Surrogate-model predictions

formula, case, functional, remark, result
monoclinic hafnium oxide, sulfur–silver complex (S_O–Ag_Hf), estimated HSE06, shallow levels aren't counted, (1-/3-) defect level above the top of the valence band 2.89 eV
GaAs (gallium arsenide), potassium–rhenium complex (Kᵢ–Re_Ga), ML-predicted HSE06, shallow levels aren't counted, (1+/0) defect level above the top of the valence band 0.96 eV